ML-r2SCAN gives intermetallic TiMgAl(20-1) surface (C2/m, No. 12) a H adsorption energy (r2SCAN) of -0.66 eV.
ML-r2SCAN with HSE06 band edges predicts that an As self-interstitial (As_i) in SiAs (P-3m1, No. 164) (growth conditions most conducive to defect formation) (remark: further charges may be stable) has a formation energy ΔE_f with the Fermi level at the center of the bandgap of 2.46 eV.
ML-r2SCAN gives intermetallic HfTiTaAu (P4mm, No. 99) a plasma energy ħω_p of 4.56 eV.
ML-r2SCAN+U gives manganese molybdenum fluoride (MnMoF6) (R-3, No. 148) a hole mass of 7.4 mₑ.
ML-r2SCAN predicts that amorphous 67.5MgO-32.5Al2O3 (mol%) (remark: a learned potential made the glass) has a formation energy per atom of -2.97 eV/atom.
ML-r2SCAN+rVV10 gives proustite Ag3AsS3(11-20)/tetragonal Bi2O2Te(103) (remark: this method failed a lab check) a work of separation of 0.65 J/m^2.
ML-r2SCAN+rVV10 gives iron niobium sulfide (FeNb2S6) (Cm, No. 8) (evaluated at temperature T = 300 K) a lattice thermal conductivity without isotope scattering of 28.0 W/(m·K).
ML-r2SCAN gives Ta3Si on amorphous ZrO2 (remark: a learned potential made the glass) an unrelaxed work of separation of 2.90 J/m^2.
ML-r2SCAN+U predicts that yttrium holmium cobalt sulfide (YHo2Co3S9) (Pnma, No. 62) (remark: without LO-TO splitting) has a highest phonon wavenumber at q = 0 (without LO–TO splitting) of 406 cm^-1.
ML-r2SCAN+rVV10 gives TlPbAsS4(031) surface (P-1, No. 2) a surface formation energy of 0.28 J/m^2.
ML-HSE06 + spin-orbit coupling predicts that Ge/Mg0.0625Zn0.9375Se, (110) orientation, at the in-plane lattice constant of GaAs (remark: this method failed a lab check) has a conduction band offset (Zn0.9375Mg0.0625Se relative to Ge) of 0.06 eV.
ML-r2SCAN predicts that the (01-12) facet of indium niobium fluoride (InNbF6) (R-3, No. 148) has an ionization potential of 7.34 eV.